# Learned estimates of DFT results for known or invented materials (not first-principles results)

Formula	Space group	Case	Method	Remark	Result
SbIn	No. 194	Sb_i migration, path: the easiest	ML-r2SCAN on a learned potential's paths	-	migration barrier 0.2 eV
Zn2Ag3Ni	No. 123	-	ML-DFT-r2SCAN	-	shear modulus 33 GPa
FeCrNb3Ca2C5	No. 38	-	ML-DFT-r2SCAN	-	predicted band gap 0.0 eV
amorphous Al2O3–K2O–Na2O–P2O5 (47 mol% Al2O3, 36 mol% K2O, 10 mol% Na2O, 7 mol% P2O5)	-	-	ML-DFT-r2SCAN	a learned potential made the glass	static dielectric constant 7.2
ordered Cs0.25K0.75InI4	No. 8	-	ML-r2SCAN+rVV10	-	predicted band gap 2.5 eV
3C-SiC(110) contacted by V5Si3	-	-	ML-DFT-r2SCAN	-	interface energy 2.8 J/m²
P63/mmc MgMoN2(10-12) on I-42d CuGaSe2(103)	-	-	ML-r2SCAN+rVV10	this method failed a lab check	work of separation 1.5 J/m²
P213 CoSi(111) on P3121 BiPO4(10-10)	-	-	ML-r2SCAN+rVV10 with HSE06 band edges	this method failed a lab check	electron barrier 1.9 eV
LaCo5 on Si(001)	-	-	ML-DFT-r2SCAN	-	interface energy -0.2 J/m²
body-centered cubic Mg	-	dilute Ti solute	ML-DFT-r2SCAN	-	heat of solution from its element 0.8 eV
β-In0.25Ga1.75O3/β-Al0.25In0.25Ga1.5O3, pseudomorphic on β-AlIn0.25Ga0.75O3(−201)	-	-	an ML model of a dielectric-dependent hybrid+SOC	this method failed a lab check	electron barrier from the first layer into the second 0.2 eV
HgCu2SiTe4	No. 62	temperature: 300	ML-DFT-r2SCAN	-	mean lattice thermal conductivity with one isotope of each element at 300 K by the Boltzmann equation in r2SCAN 1.1 W/(m K)